Compound	Space group	Case	Method	VBM depth below vacuum [eV]
triclinic BiLiP2S6(010) slab	P-1, #2	from the bulk band edges	ML-r²SCAN+rVV10	6.44